Calculated results with some random noise added

cubic Y2O3, complex of Zr at an Y site and a missing Y atom
functional: approximate HSE06
binding energy with pair and constituents neutral: 3.75 eV